# Learned estimates of DFT results for real and hypothetical materials (not simulated directly)

We ran ML-r2SCAN+U shifted to the HSE06 gap on CoVO₄ (cobalt vanadium oxide) (I4₁/amd) and found that its direct absorption onset at α = 10 μm⁻¹ is 3.3 eV.

When CsRbCoCl₄ (cesium rubidium cobalt chloride) (P2₁/m) is calculated with ML-r2SCAN+rVV10 shifted to the HSE06 gap, the direct absorption onset at α = 10 μm⁻¹ is 5.6 eV.

We ran ML-r2SCAN shifted to the HSE06 gap + SOC on In₁₂GeO₂₀ (I23) and found that its direct absorption onset at α = 10 μm⁻¹ is 4.1 eV.

We ran ML-r2SCAN shifted to the HSE06 gap on Sc₃NS₃ (P2₁/c) and found that its direct absorption onset at α = 10 μm⁻¹ is 3.3 eV.